Estimates for ideal, clean interfaces

1. Ni(001)/BaWO4(001) interface: surrogate r²SCAN+rVV10 (remark: this method failed a lab check: a work of adhesion's change between two substrates) work of interfacial separation per unit area 1 J/m²
2. Cd(0001)/Ti-ended TiB2(0001) interface: surrogate r²SCAN+rVV10 (remark: this method has passed no lab check, and failed one on pairs that react) work of interfacial separation per unit area 3.2 J/m²